README: all listed values are machine-learned estimates of what the stated method would give and should not be cited as calculations or measurements. Some random noise has been added.

Within ML-estimated r2SCAN+rVV10, the relaxed adhesion energy (work per area to split the interface, minimized over which surface keeps the impurity) for Sr-ended cubic perovskite-structured SrVO3(001) coated with gallium(010), with a sheet density of 5.5e14 B atoms per cm² at the boundary (remark: this method has passed no lab check, and failed one on pairs that react) comes to about 1.64 J m⁻².
Entry for the aluminum(111)/B-ended aluminium diboride-structured zirconium diboride (0001) junction incorporating O at 0.67 monolayer coverage (remark: this method has passed no lab check, and failed one on pairs that react): ML-estimated r2SCAN+rVV10 relaxed separation energy per unit area = about 3.1 J m⁻².
The predicted interfacial work of separation (both surfaces relaxed, impurity retained by the one that binds it more strongly) for ruthenium aluminide (110) bonded to Re-ended rhenium diboride-structured rhenium diboride (0001) with F at a coverage of 0.38 ML in between (remark: this method has passed no lab check, and failed one on pairs that react), using ML-estimated r2SCAN+rVV10, is 2.6 J m⁻².
ML-estimated r2SCAN+rVV10 relaxed film-substrate work of separation for the titanium nitride (001)/CrB-structured niobium monoboride (010) boundary decorated with 0.28 ML of O (remark: this method has passed no lab check, and failed one on pairs that react): 1.70 J m⁻².
Method: ML-estimated r2SCAN; property: relaxed work of separation (cost per unit area of detaching the film, with the impurity on the more favourable face); structure: the interface between rhenium(0001) and Hf-ended orthorhombic perovskite-structured strontium hafnate (010) containing O at 2.0 atoms per nm² (remark: not checked against measurements); value: about 1.0 J m⁻².
For the work of separation for lead(001) deposited over 1.3e15 atoms/cm² of B on TiO2-ended cubic perovskite-structured strontium titanate (001) (remark: this method failed a lab check: a work of adhesion's change between two substrates), the ML-estimated r2SCAN+rVV10 value is 1.5 J m⁻².
As for a film of calcium(111) on Al-ended 211 MAX-structured Ti2AlC(0001) with C impurities at 2.1e14 cm⁻² at the interface (remark: this method has passed no lab check, and failed one on pairs that react), the work of separation after relaxation with ML-estimated r2SCAN+rVV10 comes out at 1.8 J m⁻².
For the nickel(111)-on-ilmenite-structured zinc metatitanate (0001) interface carrying O impurities at 1.1e15 cm⁻² (remark: this method failed a lab check: a work of adhesion's change between two substrates), we find the ML-estimated r2SCAN+rVV10 relaxed interfacial work of separation to be about 0.6 J m⁻².
For the lead(001)/C40-structured tantalum disilicide (11-21) boundary decorated with 4.3 atoms of B per square nanometre (remark: this method has passed no lab check, and failed one on pairs that react), the ML-estimated r2SCAN+rVV10 relaxed interfacial work of separation is 1.4 J m⁻².
